Estimates, from a fitted model

ML-estimated energy gap [electron volts]
K2PtI5.95N0.05, 1.34
Rb2SBr4F2, 2.38
HgICl, 3.11
Ba0.5K0.5Cd2As2, 0.54
La1.18Ti0.82O2.28I0.66, 1.18
Hg3As0.92P0.08S4Br, 2.44
Nb2Tl3KSe12, 1.28
CuH4Na2Se4, 2.53